# Predictions of a model fitted to DFT for materials that may not exist

- Cs3ScTe3 in #44: ML-r²SCAN+rVV10 E_f -1.36 eV per atom
- Tm2PdSe in #11, (10-2) facet: an ML model of the study of adsorption in HSE06+D4 (starting from r²SCAN's structures) HSE06-D4 E_ad of N -1.30 eV
- glassy InGeSi (atomic ratio In:Ge:Si = 18:27:55): ML-r²SCAN+rVV10 (remark: a learned potential made the glass) ΔE_form 0.15 eV per atom
- GaAs–a-Ti0.6Ga0.4O1.8 interface: ML-r²SCAN with hybrid band edges (remark: a learned potential made the glass; this method failed a lab check) ΔE_c (Ti0.6Ga0.4O1.8 minus GaAs) 0.87 eV